{"compound": "H6C7SN2O2", "space_group": "Pna21", "system": "V_{O}, in the growth that favours it most", "method": "ML-r2SCAN with HSE06 band edges", "remark": "further charges may be stable", "formation energy with the Fermi level at midgap [eV]": 0.4}
{"compound": "O4 Y2 Zn1", "space_group": "Fd-3m", "system": "Cl_{O}, in the growth that favours it most", "method": "ML-r2SCAN with HSE06 band edges", "remark": "further charges may be stable", "formation energy with the Fermi level at midgap [eV]": 0.2}
{"compound": "P1 Zn1", "space_group": "P213", "system": "Ga_{i}", "method": "an ML model of the study of a defect (r2SCAN, against HSE06's band edges)", "remark": "further charges may be stable", "defect formation energy E_f (EF at midgap, most favorable chemical potentials) [eV]": 2.9}
{"compound": "Tl2PdCl4", "space_group": "P4/mmm", "system": "interstitial H", "method": "an ML model of the study of a defect (r2SCAN+rVV10, against HSE06's band edges)", "remark": "further charges may be stable", "defect formation energy E_f (EF at midgap, most favorable chemical potentials) [eV]": 1.4}
{"compound": "Hf1 O4 Si1", "space_group": "Cmcm", "system": "H_{i}", "method": "an ML model of the study of a defect (r2SCAN, against HSE06's band edges, with one trapped carrier's self-interaction removed)", "remark": "further charges may be stable", "defect formation energy E_f (EF at midgap, most favorable chemical potentials) [eV]": 0.8}
{"compound": "O4 Sc1 Ta1", "space_group": "P21/c", "system": "N_{O}", "method": "an ML model of the study of a defect (r2SCAN, against HSE06's band edges)", "remark": "further charges may be stable", "defect formation energy E_f (EF at midgap, most favorable chemical potentials) [eV]": 1.8}
{"compound": "As3 Be2 P1 Sn2", "space_group": "C2", "system": "H_{i}, in the growth that favours it most", "method": "ML-r2SCAN with HSE06 band edges", "remark": "further charges may be stable", "formation energy with the Fermi level at midgap [eV]": 1.9}
{"compound": "Al2Cu4Sn2Hg2Te9Se2", "space_group": "P-1", "system": "Sc on Hg's site, in the growth that favours it most", "method": "ML-r2SCAN+rVV10 with HSE06 band edges", "remark": "further charges may be stable", "formation energy with the Fermi level at midgap [eV]": 1.4}
{"compound": "alpha-CuAlCl4", "system": "Si_{Cu}, in the growth that favours it most", "method": "ML-r2SCAN with HSE06 band edges", "remark": "further charges may be stable", "formation energy with the Fermi level at midgap [eV]": 4.1}
{"compound": "ordered Ge0.3125Si0.6875", "space_group": "Cm", "system": "Ag_{Ge}, in the growth that favours it most", "method": "ML-r2SCAN with HSE06 band edges", "remark": "further charges may be stable", "formation energy with the Fermi level at midgap [eV]": 2.2}
{"compound": "FeSbS", "space_group": "P21/c", "system": "I on S's site, in the growth that favours it most", "method": "ML-r2SCAN with HSE06 band edges", "remark": "further charges may be stable", "formation energy with the Fermi level at midgap [eV]": 2.4}
{"compound": "C14H14S2", "space_group": "P21", "system": "Be_{H}, in the growth that favours it most", "method": "ML-r2SCAN with HSE06 band edges", "remark": "further charges may be stable", "formation energy with the Fermi level at midgap [eV]": 2.7}